Machine-learning estimates, not calculations

Q: What does estimated HSE06 hybrid DFT give for Pd migration by the interstitial mechanism in ZrO2 in P42/nmc (tetragonal, charge 0)?
A: The migration barrier is 1.32 eV.

Q: What does estimated r2SCAN meta-GGA give for Co diffusing interstitially in Al2O3 in C2/m (θ-phase, +2 charge state)?
A: The migration barrier is 0.5 eV.